Machine-learning estimates, not calculations

[ML-estimated r²SCAN+rVV10] YRh2(100) (Fd-3m)/hafnium carbide (100) (Fm-3m): interface separation energy = 2.7 J/m2
[ML-estimated r²SCAN+rVV10] rhodium(001)/Al-ended 211 MAX-structured Ti2AlN(0001) interface (remark: this method has passed no lab check, and failed one on pairs that react): work of interfacial separation per unit area = 5.6 J/m2
[ML-estimated r²SCAN+rVV10] cobalt monogermanide (001) (C2/m)/ruthenium(0001) (P63/mmc): interface separation energy = 3.7 J/m2
[ML-estimated r²SCAN+rVV10] titanium hydride (101) (I4/mmm)/Cu3Sn(100) (Pmmn): interface separation energy = 1.8 J/m2
[ML-estimated r²SCAN+rVV10] niobium-germanium(100) (Pm-3n)/TiRe(100) (Pm-3m): interface separation energy = 5.8 J/m2
[ML-estimated r²SCAN+rVV10] praseodymium oxyiodide (001) (P4/nmm)/neodymium diselenide (100) (P21/c): interface separation energy = 0.4 J/m2
[ML-estimated r²SCAN+rVV10] I4/mmm VNi3(112) on R-3 CrCl3(0001) (remark: this method failed a lab check: work of separation): interface separation energy = 0.4 J/m2
[ML-estimated r²SCAN+rVV10] titanium hydride (101) (I4/mmm)/NdCd(100) (Pm-3m): interface separation energy = 1.9 J/m2